Estimated by a model fitted to DFT

compound, theory, remark, result
trigonal BaMg2Bi2 (0001) on a PbFCl-type NdOCl (001) substrate, ML-predicted r²SCAN+rVV10, -, interface separation energy 0.3 J/m²
orthorhombic Ag3Sn (021) on a WC-type MoP (10-11) substrate, ML-predicted r²SCAN+rVV10, -, interface separation energy 2.3 J/m²
fcc Pd (111) on a tetragonal CuInS2 (101) substrate, ML-predicted r²SCAN+rVV10, this method failed a lab check: work of separation, interface separation energy 1.9 J/m²
trigonal SiTe2 (0001) on a monoclinic TaAs2 (20-1) substrate, ML-predicted r²SCAN+rVV10, -, interface separation energy 0.8 J/m²
Pt(001) on OsO2(110) (rutile structure), ML-predicted r²SCAN+rVV10, "this method has passed no lab check, and failed one on pairs that react", work of interfacial separation per unit area 2.1 J/m²
fcc Pd (100) on a hexagonal PtSb (10-10) substrate, ML-predicted r²SCAN+rVV10, -, interface separation energy 2.8 J/m²
Re(0001) on NbB(010) (CrB structure), ML-predicted r²SCAN+rVV10, "this method has passed no lab check, and failed one on pairs that react", work of interfacial separation per unit area 4.8 J/m²
tetragonal FePt (001) on a monoclinic ZnAs2 (100) substrate, ML-predicted r²SCAN+rVV10, this method failed a lab check: work of separation, interface separation energy 2.3 J/m²
TaB (101)/Cu (001) interface, ML-predicted r²SCAN+rVV10, "this method has passed no lab check, and failed one on pairs that react", work of interfacial separation per unit area 3.7 J/m²
fcc Rh (111) on a β-Ta2N (0001) substrate, ML-predicted r²SCAN+rVV10, -, interface separation energy 6.4 J/m²
fcc Pt (100) on an orthorhombic Fe3C (110) substrate, ML-predicted r²SCAN+rVV10, -, interface separation energy 4.8 J/m²
orthorhombic Ti9Se2 (010) on a cubic SrF2 (111) substrate, ML-predicted r²SCAN+rVV10, this method failed a lab check: work of separation, interface separation energy 0.7 J/m²